Estimates for ideal, clean interfaces

| crystal | method | remark | work of separation [J/m²] |
|---|---|---|---|
| P6/mmm BaAg5(10-10) on an I41/amd TbPO4(100) substrate | surrogate r²SCAN+rVV10 | this method failed a lab check: work of separation | 1.02 |